Machine-learning estimates, not calculations

Task: estimate the surrogate r²SCAN+rVV10 result for R3m MoS2(0001) on R-3m Sr2NI(0001).
Answer: work of separation 0.2 J/m²

Q: What does surrogate r²SCAN+rVV10 give for a Ti3AlC2(0001)/ZrB12(110) junction?
A: The work of separation is 5.5 J/m².

Task: estimate the surrogate r²SCAN+rVV10 result for a Ta2GaC(0001)/YTaO4(001) junction (remark: this method failed a lab check: work of separation).
Answer: work of separation 2.2 J/m²

Q: What does surrogate r²SCAN+rVV10 give for a Mo(110)/Ge2As2Te5(0001) junction (remark: this method failed a lab check: work of separation)?
A: The work of separation is 2.1 J/m².

Task: estimate the surrogate r²SCAN+rVV10 result for a ThIr5(0001)/Pd(110) junction.
Answer: work of separation 4.2 J/m²

Q: What does surrogate r²SCAN+rVV10 give for P63/m Nb3Se4(10-10) on Cmc21 Si2N2O(110) (remark: this method failed a lab check: work of separation)?
A: The work of separation is 1.4 J/m².

Q: What does surrogate r²SCAN+rVV10 give for an YNi2(100)/SiO2(001) (P41212) junction (remark: this method failed a lab check: work of separation)?
A: The work of separation is 4.3 J/m².

Q: What does surrogate r²SCAN+rVV10 give for P42/mnm Ti2N(110) on P63mc ZnO(10-10) (remark: this method failed a lab check: work of separation)?
A: The work of separation is 3 J/m².

Task: estimate the surrogate r²SCAN+rVV10 result for an Ag(110)/MgAg(100) junction.
Answer: work of separation 2.1 J/m²

Q: What does surrogate r²SCAN+rVV10 give for P4/nmm CaHI(001) on P-3m1 La2O2Se(01-11)?
A: The work of separation is 0.3 J/m².

Q: What does surrogate r²SCAN+rVV10 give for a TaSb2(20-1)/BeSiN2(100) junction (remark: this method failed a lab check: work of separation)?
A: The work of separation is 1.5 J/m².

Q: What does surrogate r²SCAN+rVV10 give for a Pd(111)/Si(100) junction (remark: this method failed a lab check: work of separation)?
A: The work of separation is 3.8 J/m².